Learned estimates of DFT results (not simulated directly)

We ran ML-HSE06 hybrid DFT on Li2ZnSiTeSe3 (#31) and found that its estimated band gap is 2.7 eV. When GaAlGe4As2 (R3m) is calculated with ML-HSE06 hybrid DFT, the estimated band gap is 0.9 eV.